Output of a DFT surrogate for materials that may not exist (not calculations):

Q: What does ML-r²SCAN+rVV10 give for α-Al (111) on a cubic SrF₂ (110) substrate (remark: this method failed a lab check)?
A: The work of separation is 0.47 J/m².

Task: estimate the ML-r²SCAN+rVV10 result for Pm-3m SrMnO3(100) on Fd-3m Si(110), fit 2 (remark: this method failed a lab check).
Answer: work of separation 3.53 J/m²